# ML estimates for real and hypothetical materials (not calculations)

With ML-DFT-r2SCAN, we obtain for Ag2MoO4 (C2/m) (remark: without LO-TO splitting) a highest Γ-point phonon frequency of 850 1/cm.